These calculated values have been blurred a little, so none is exact

| crystal | case | method | remark | result |
|---|---|---|---|---|
| ferroelectric orthorhombic HfO2 | Sc–N complex (Sc_Hf–N_O) | approximate HSE06 | the host may rearrange around N_O–Sc_Hf(+4); N_O–Sc_Hf(+4) may not be converged | transition level ε(3+/4+) measured down from the CBM 5.26 eV |
| wurtzite GaN | F–Mn complex (F_i–Mn_Ga) | approximate HSE06 | Mn_Ga–F_i can rearrange into a lower defect | transition level ε(−/0) measured down from the CBM 1.96 eV |